- Li2HfCl6 (lithium hafnium chloride) (R-3, no. 148): ML-r²SCAN+rVV10 shifted to the HSE06 gap νd 33.8
- AuSbS2 (P21/m): ML-r²SCAN+rVV10 shifted to the HSE06 gap νd 6.4